A fitted model's guesses for possibly hypothetical materials (not first-principles results).

We ran ML-r2SCAN+rVV10 on monoclinic C4H8Br2O2Zn (space group P21/c) and found that its average electron effective mass is 1.16 m₀. When orthorhombic LiNbMo2S6 (lithium niobium molybdenum sulfide) (space group Cmcm) is calculated with ML-r2SCAN+rVV10, the predicted energy band gap is 0.99 eV. We ran ML-r2SCAN+rVV10 on Mn3BeTe4 (space group I-42m) and found that its modulus of rigidity (G) is 15.6 GPa. We ran ML-r2SCAN+rVV10 on MgGeN2 (100) (Pna21) deposited on BP (110) (F-43m) (remark: this method failed a lab check) and found that its ideal work of separation is 2.17 J/m2. When MgGeAs2 (110) (I-42d) on Rb3AuO (110) (Pm-3m) is calculated with ML-r2SCAN+rVV10 with HSE06 band edges, the valence band offset (MgGeAs2 relative to Rb3AuO) is -0.56 eV. When the (321) surface of cubic W6BeGa intermetallic (space group Pm-3) is calculated with ML-DFT (r2SCAN), the work function Φ is 4.36 eV. We ran ML-r2SCAN and HSE06 on AlP2S4O2 (space group P21/c) and found that its static dielectric constant is 5.43. We ran ML-r2SCAN+rVV10 on trigonal NiIn4C2 (nickel indium carbide) (space group P-3) and found that its K0 is 73 GPa. We ran ML-HSE06 + spin-orbit coupling on the In0.3125Al0.6875N/Al0.3125Ga0.6875N heterojunction, (0001) orientation, at the in-plane lattice constant of GaN (remark: this method failed a lab check) and found that its conduction band offset (Al0.3125Ga0.6875N relative to In0.3125Al0.6875N) is 0.58 eV. When AlCo2AsP2 (space group Pmm2) is calculated with ML-DFT (r2SCAN), the room-temperature resistivity is 24.7 uOhm cm. When CdAl2Se4 (space group I-4) is calculated with ML-DFT (r2SCAN), the high-frequency relative permittivity is 5.53. When the interface between Ta0.6P0.4O2.5 and GaN is calculated with ML-r2SCAN with hybrid band edges (remark: a learned potential made the glass; this method failed a lab check), the electron injection barrier is 1.85 eV.